# Predictions of a model fitted to DFT

Task: estimate the ML-r2SCAN result for Ca2Mg(TiO3)3 (space group P31c).
Answer: electronic part of the relative permittivity at the r²SCAN level 4.85

Task: estimate the ML-r2SCAN result for yttrium orthoarsenate (space group Cmcm).
Answer: high-frequency dielectric constant 3.15